Calculated results with some random noise added

When C_i [0] in Si [Fd-3m] (diamond-cubic) is calculated with approximate HSE06, the migration energy (in all three dimensions) is 1.45 eV.